A fitted model's guesses for materials that may not exist

crystal & symmetry & case & functional & remark & defect formation enthalpy with the Fermi energy at midgap [eV] \\
\hline
Sn3GeO8 & Immm, No. 71 & interstitial H, in the growth that favours it most & ML-r2SCAN with HSE06 band edges & further charges may be stable & -0.47 \\